Q: What does ML-DFT-r2SCAN give for BiTa12Ca6KSb3 [Amm2, #38]?
A: The sound velocity vT (shear mode) is 1.88 km s⁻¹.

Q: What does ML-DFT-r2SCAN give for Ba8Ti2Ga [C2/m]?
A: The sound velocity vT (shear mode) is 1.31 km s⁻¹.

Q: What does ML-r2SCAN+rVV10 give for ordered Mg0.5Hg0.5In [P4/mmm, #123]?
A: The sound velocity vT (shear mode) is 1.082 km s⁻¹.

Q: What does ML-DFT-r2SCAN give for Ni2ScB [Pnma, #62]?
A: The sound velocity vT (shear mode) is 3.44 km s⁻¹.

Q: What does ML-r2SCAN+U+rVV10 give for InCrF3 [P-1, #2]?
A: The sound velocity vT (shear mode) is 1.65 km s⁻¹.

Q: What does ML-DFT-r2SCAN give for Pd5AgSe8 [F-43m, #216]?
A: The sound velocity vT (shear mode) is 1.50 km s⁻¹.

Task: estimate the ML-r2SCAN+rVV10 result for Nb3RhSe6 [P6_322, #182].
Answer: sound velocity vT (shear mode) 2.93 km s⁻¹

Q: What does ML-r2SCAN+rVV10 give for Zr5P9 [Fdd2, #43]?
A: The sound velocity vT (shear mode) is 4.02 km s⁻¹.

Q: What does ML-DFT-r2SCAN give for CaTaO4 [P4/mmm]?
A: The sound velocity vT (shear mode) is 2.89 km s⁻¹.

Task: estimate the ML-DFT-r2SCAN result for NaF [Pm-3m, #221].
Answer: sound velocity vT (shear mode) 3.12 km s⁻¹

Q: What does ML-DFT-r2SCAN give for CdSn2As [P-3m1]?
A: The sound velocity vT (shear mode) is 1.82 km s⁻¹.

Q: What does ML-DFT-r2SCAN give for InRuLa [C2/m, #12]?
A: The sound velocity vT (shear mode) is 1.93 km s⁻¹.